Surrogate-model predictions

compound & case & functional & result \\
\hline
silicon & single Co interstitial as a nearest neighbour of Pd substituting for Si & ML-HSE06 & binding energy (positive if they attract) (Fermi level at the conduction band's bottom) 1.17 eV \\
4H-SiC & F_Si-Ge_Si pair & ML-predicted HSE06 & binding energy, neutral complex from neutral partners 0.31 eV \\